Machine-learning estimates, not calculations

{"formula": "Pm-3m YMg(110) on R-3m Bi2Te2Se(0001)", "xc": "ML-r2SCAN+rVV10", "remark": "this method failed a lab check: work of separation", "work of separation (WoS) [J m⁻²]": 1.61}